Surrogate-model predictions

## 4H-SiC (P63mc), complex of a Mg atom occupying a Si site and an extra, interstitial K atom
surrogate HSE06 results
remark: shallow levels aren't counted
position of the 0/-1 level above the VBM: 0.75 eV

## monoclinic HfO2, Ti replacing a Hf atom paired with a H atom at an interstitial site
estimated HSE06 results
remark: shallow levels aren't counted
thermodynamic charge transition level (0/-2) from the valence band: 4.39 eV